Machine-learning estimates for real and hypothetical materials (not simulated directly).

C2H8ClPS in P21/c, No. 14
functional: ML-r²SCAN+rVV10
estimated electronic band gap: 4.65 eV

I41/amd YSi2(101) on R-3m Bi4Te3(10-11)
functional: ML-r²SCAN+rVV10 with HSE06 band edges
remark: this method failed a lab check
n-type Schottky barrier height: 0.08 eV

GaSe (0001) (P63/mmc)/YAg (111) interface
functional: ML-r²SCAN+rVV10
remark: this method failed a lab check
work per unit area to separate the interface into two free surfaces: 1.73 J/m2

Zn3In2Te6 in R3, No. 146, Te-on-In antisite, in the growth that favours it most
functional: ML-r²SCAN+rVV10 with HSE06 band edges
remark: further charges may be stable
energy of defect formation with the Fermi level at the gap centre: 1.40 eV

amorphous Si54H46 at 2.124 g/cm³
functional: ML-r²SCAN+rVV10
remark: a learned potential made the glass
E_form: 0.22 eV/atom

U4Al7Cr2Au in P4/mmm, No. 123
functional: ML-r²SCAN
formation enthalpy: -0.27 eV/atom

ZrTe (10-10)/FeGa3 (001) interface
functional: ML-r²SCAN+rVV10
remark: this method failed a lab check
work per unit area to separate the interface into two free surfaces: 1.09 J/m2

SrCN2 in R-3m, No. 166
functional: ML-r²SCAN+rVV10
estimated electronic band gap: 3.53 eV

Rb2HCl in R-3m
functional: ML-r²SCAN+rVV10
electron effective mass: 0.62 mₑ

Ti4NbCuPdAu3 in P1, No. 1
functional: ML-r²SCAN
formation enthalpy: -0.33 eV/atom

GdICl2 in C2/m, No. 12
functional: an ML model of a calculation of effective masses (r²SCAN on HSE06's structure, without spin-orbit coupling)
mean hole effective mass mh*: 2.02 mₑ

glassy Si0.53Y0.32B0.15O1.765
functional: ML-r²SCAN with HSE06's shift
remark: a learned potential made the glass; this method failed a lab check
estimated Tauc gap energy ET: 6.54 eV

Ba2Na3Sr4Re3N12 in P21/m, No. 11
functional: ML-r²SCAN
low-frequency dielectric constant: 12.8

2L-Ta2NiS6
functional: ML-r²SCAN+rVV10
remark: this method failed a lab check
energy per unit area required to separate the layers: 0.328 J/m2

Si0.53125Ge0.40625Sn0.0625/InxAl1−xP (x = 0.5625) interface, coherently strained to (001)-oriented Ge0.96875Sn0.03125
functional: ML-HSE06 + spin-orbit coupling
remark: this method failed a lab check
conduction band offset of In0.5625Al0.4375P with respect to Si0.53125Ge0.40625Sn0.0625: 0.37 eV

CuInTlS in Cc, No. 9
functional: ML-r²SCAN and r²SCAN+rVV10
low-frequency dielectric constant: 25.4